Estimates for ideal, clean interfaces

With ML-r2SCAN+rVV10, we obtain for Pm-3n V3Si(111) on P63/mmc Ti3Al(0001) a work per unit area to separate the interface into two free surfaces of 4 J/m2.

With ML-r2SCAN+rVV10, we obtain for Ru7B3(10-10) [P63mc] on tellurium dioxide (110) [P41212] (remark: this method failed a lab check: work of separation) a work per unit area to separate the interface into two free surfaces of 1.92 J/m2.

Calculations on Imm2 Cu2SnTe3(010) on Fm-3m NiO(100) with ML-r2SCAN+rVV10 (remark: this method failed a lab check: work of separation) yield a work per unit area to separate the interface into two free surfaces of 0.64 J/m2.

Calculations on copper(I) bromide (110) [F-43m] on silver indium sulfide (110) [I-42d] with ML-r2SCAN+rVV10 yield a work per unit area to separate the interface into two free surfaces of 0.79 J/m2.

With ML-r2SCAN+rVV10, we obtain for dinickel germanide (101) [Pnma] on tin(110) [I41/amd] a work per unit area to separate the interface into two free surfaces of 2.16 J/m2.

With ML-r2SCAN+rVV10, we obtain for PdGa(110) [P213] on zinc sulfide (110) [F-43m] (remark: this method failed a lab check: work of separation) a work per unit area to separate the interface into two free surfaces of 1.05 J/m2.

Calculations on platinum dioxide (100) [Pnnm] on potassium hexachloropalladate(IV) (111) [Fm-3m] with ML-r2SCAN+rVV10 yield a work per unit area to separate the interface into two free surfaces of 0.59 J/m2.

With ML-r2SCAN+rVV10, we obtain for Pm-3m ScPt3(100) on C2/m TiO(20-1) a work per unit area to separate the interface into two free surfaces of 3.69 J/m2.

With ML-r2SCAN+rVV10, we obtain for TbHg(110) [Pm-3m] on ScAuSn(110) [F-43m] (remark: this method failed a lab check: work of separation) a work per unit area to separate the interface into two free surfaces of 2.17 J/m2.

With ML-r2SCAN+rVV10, we obtain for PtGeSe(010) [Pca21] on tin selenide (010) [Cmcm] a work per unit area to separate the interface into two free surfaces of 0.46 J/m2.

With ML-r2SCAN+rVV10, we obtain for Ga(010) on B-ended ScB2(11−21) (aluminium diboride structure) (remark: this method has passed no lab check, and failed one on pairs that react) a reversible work per unit area to separate the interface into two free surfaces of 2.5 J/m2.

With ML-r2SCAN+rVV10, we obtain for P-3m1 MgAl2C2(10-11) on I4/mmm Sr2TiO4(110) a work per unit area to separate the interface into two free surfaces of 1.72 J/m2.